# Learned estimates of DFT results for real and hypothetical materials

ML-DFT (r2SCAN) predicts that Ti2PbCaO6 in P1 has an isotopically pure average lattice thermal conductivity at 300 K (r2SCAN, BTE) of 2.49 W/(m·K). ML-r2SCAN+rVV10 gives Mg3K2Te4 in Pnma (temperature: 300) an isotopically pure average lattice thermal conductivity at 300 K (r2SCAN, BTE) of 0.54 W/(m·K). ML-DFT (r2SCAN) predicts that In6As2Se5S in Pna2_1 has an isotopically pure average lattice thermal conductivity at 300 K (r2SCAN, BTE) of 2.22 W/(m·K). ML-r2SCAN+U gives Nd2Mn2O7 in Cmc21 (at 300 K) a kL (no isotope scattering) of 3.5 W/(m·K). ML-r2SCAN+rVV10 gives CaTe3 in P-42_1m (at 300 kelvin) a kL (no isotope scattering) of 0.75 W/(m·K). ML-r2SCAN+U predicts that La4SiNi2GeO12 in R3 (at 300 K) has a kL (no isotope scattering) of 2.43 W/(m·K). ML-r2SCAN+rVV10 gives ScTl3Sb2Te6 in C2/m an isotopically pure average lattice thermal conductivity at 300 K (r2SCAN, BTE) of 0.67 W/(m·K). ML-DFT (r2SCAN) gives Pb3Ga5Cd4F29 in I4/m (at 300 kelvin) a kL (no isotope scattering) of 1.07 W/(m·K). ML-DFT (r2SCAN) gives UBe2O5 in C2/c (at 300 kelvin) a kL (no isotope scattering) of 6.1 W/(m·K). ML-DFT (r2SCAN) gives strontium nitride fluoride (Sr2NF) in Fd-3m (at 300 kelvin) a kL (no isotope scattering) of 2.41 W/(m·K). ML-r2SCAN+rVV10 predicts that Al4Zn8InBi3S20 in Cm (at 300 K) has a kL (no isotope scattering) of 2.00 W/(m·K). ML-r2SCAN+U+rVV10 gives molybdenum trichloride (MoCl3) in P6_3/mcm (at 300 kelvin) a kL (no isotope scattering) of 5.4 W/(m·K). ML-r2SCAN+U predicts that Mn2Ac2O7 in Fd-3m (at 300 K) has a kL (no isotope scattering) of 3.7 W/(m·K). ML-DFT (r2SCAN) predicts that Cd2Ca4SeO5 in P3m1 (temperature: 300) has an isotopically pure average lattice thermal conductivity at 300 K (r2SCAN, BTE) of 5.2 W/(m·K). ML-r2SCAN+rVV10 predicts that MnZnBaSe3 in Cmcm (at 300 kelvin) has a kL (no isotope scattering) of 1.24 W/(m·K). ML-DFT (r2SCAN) predicts that Ga2SrP2 in P6_3/mmc has an isotopically pure average lattice thermal conductivity at 300 K (r2SCAN, BTE) of 10.1 W/(m·K). ML-DFT (r2SCAN) predicts that AgCaB9O15 in R3c (at 300 kelvin) has a kL (no isotope scattering) of 1.33 W/(m·K). ML-DFT (r2SCAN) predicts that C12H12ClNO3 in P-1 (temperature: 300) has an isotopically pure average lattice thermal conductivity at 300 K (r2SCAN, BTE) of 1.47 W/(m·K). ML-DFT (r2SCAN) predicts that Sn5TiO12 in Cmmm has an isotopically pure average lattice thermal conductivity at 300 K (r2SCAN, BTE) of 25.7 W/(m·K). ML-DFT (r2SCAN) gives CaNbAsO6 in P-31c (at 300 K) a kL (no isotope scattering) of 5.4 W/(m·K). ML-r2SCAN+U predicts that BiNi5MgO12 in P2/c (at 300 kelvin) has a kL (no isotope scattering) of 12.6 W/(m·K). ML-DFT (r2SCAN) predicts that InAlSr3P4 in R3 has an isotopically pure average lattice thermal conductivity at 300 K (r2SCAN, BTE) of 1.95 W/(m·K). ML-DFT (r2SCAN) gives MoFe2O6 in P4_2/mnm an isotopically pure average lattice thermal conductivity at 300 K (r2SCAN, BTE) of 5.1 W/(m·K). ML-r2SCAN+D4 predicts that Ga2SiGe3O11 in I-4m2 (temperature: 300) has an isotopically pure average lattice thermal conductivity at 300 K (r2SCAN, BTE) of 13.8 W/(m·K).